{"formula": "AlCuCaSr (0001) surface", "sg": "R3m", "xc": "ML-r2SCAN+rVV10", "surface energy [J/m2]": 0.39}
{"formula": "AlGa2AsTe3", "sg": "Cm", "xc": "ML-HSE06", "predicted band gap [eV]": 0.80}
{"formula": "HfGe3O8", "sg": "P2/c", "case": "(010) surface, from the bulk band edges", "xc": "ML-HSE06", "ionization energy [eV]": 9.20}
{"formula": "V4WRu3", "sg": "Pmmm", "xc": "ML-r²SCAN", "shear modulus [GPa]": 112}
{"formula": "Hg2BeTe3", "sg": "Cc", "xc": "ML-r²SCAN", "electronic permittivity by r2SCAN": 11.0}
{"formula": "Li3Na3SbAs (10-1) surface", "sg": "P-1", "xc": "ML-RPBE", "adsorption energy of H by RPBE [eV]": 0.59}
{"formula": "Zr2Li7O9", "sg": "Cm", "case": "Li antisite on the Zr site", "xc": "ML-HSE06", "remark": "further charges may be stable", "transition level above valence band (0/-1) [eV]": 1.32}
{"formula": "Co4Ta (130) surface", "sg": "C222", "xc": "ML-r²SCAN", "work function [eV]": 4.47}
{"formula": "In5La4S13", "sg": "Pbam", "xc": "ML-r²SCAN", "formation energy [eV/atom]": -1.54}
{"formula": "Sn2Zr7C6", "sg": "P-3m1", "xc": "ML-r²SCAN", "shear modulus [GPa]": 118}
{"formula": "Ru2Nb", "sg": "P6_3/mmc", "xc": "ML-r²SCAN", "shear modulus [GPa]": 86}
{"formula": "Cs2LiScS6N6 (110) surface", "sg": "Fm-3m", "case": "from the bulk band edges", "xc": "ML-r²SCAN", "ionization energy [eV]": 5.39}
{"formula": "Ti2AlN (0001)/K2SnCl6 (100) stack", "xc": "ML-r2SCAN+rVV10 with HSE06 band edges", "remark": "this method failed a lab check", "electron barrier [eV]": 0.45}
{"formula": "KNbO3/La0.5Bi0.5Al0.25Sc0.75O3 heterojunction grown on Ba0.5Sr0.5Zr0.75Hf0.25O3(001)", "xc": "an ML model of a dielectric-dependent hybrid+SOC", "remark": "this method failed a lab check", "hole barrier from the first layer into the second [eV]": -0.22}
{"formula": "Li2Th(CN2)3", "sg": "R-3c", "xc": "ML-r2SCANh", "static dielectric constant": 11.4}
{"formula": "Fm-3m MgSe(100) on Fd-3m Si(100), fit 3", "xc": "ML-r2SCAN+rVV10 with HSE06 band edges", "valence offset (film less substrate) [eV]": -1.59}